Machine-learning estimates, not calculations

crystal; theory; remark; work of separation [J m⁻²]
R3̄m GeSb₂Te₄(0001) with a Fm3̄m YH₂(111) overlayer; surrogate r2SCAN+rVV10; this method failed a lab check: work of separation; 1.02
P6̄m2 NbN(101̄0) with an Im3̄m Cr(100) overlayer; surrogate r2SCAN+rVV10; -; 4.28
P6₃/mmc BN(0001) with a Fd3̄m YNi₂(111) overlayer; surrogate r2SCAN+rVV10; this method failed a lab check: work of separation; 1.13
Fddd TiGe2(111) on I-42d SiO2(110); surrogate r2SCAN+rVV10; this method failed a lab check: work of separation; 1.43
P3̄m1 Ni₂In₃(0001) with a R3̄m Ti₅Al₂C₃(0001) overlayer; surrogate r2SCAN+rVV10; -; 3.17
P4/mmm SrNb₄O₆(001) with a Fm3̄m ScSe(100) overlayer; surrogate r2SCAN+rVV10; -; 1.11
I4/mcm W₂B(001) with an I4/mmm VNi₃(001) overlayer; surrogate r2SCAN+rVV10; -; 6.49
P6/mmm LaZn5(11-21) on P6/mmm YCu5(10-10); surrogate r2SCAN+rVV10; -; 2.43
P3̄1c Ti₃O(0001) with a Pm3̄m Cu₃Au(111) overlayer; surrogate r2SCAN+rVV10; -; 4.06
Im-3m Ta(110) on Pbcn AlTaO4(010); surrogate r2SCAN+rVV10; this method failed a lab check: work of separation; 2.12
P4/mmm NbRu(111) on Pm-3m UO3(100); surrogate r2SCAN+rVV10; this method failed a lab check: work of separation; 3.09
Fd3̄m MgCu₂(110) with a P4₁32 Ta₃Al₂C(110) overlayer; surrogate r2SCAN+rVV10; -; 3.45
R-3 CaSnO3(0001) on I4/mmm SnF4(001); surrogate r2SCAN+rVV10; -; 0.37
Fm3̄m Ac(100) with a Pnma ZrGe(001) overlayer; surrogate r2SCAN+rVV10; -; 2.07
Pnma Ca₂Si(001) with a R3̄c Ba₃W₂O₉(011̄2) overlayer; surrogate r2SCAN+rVV10; -; 0.89
Pmc2₁ ScAlN₂(010) [wurtzite (10-10)] with a R3̄c IrF₃(0001) overlayer; surrogate r2SCAN+rVV10; -; 3.06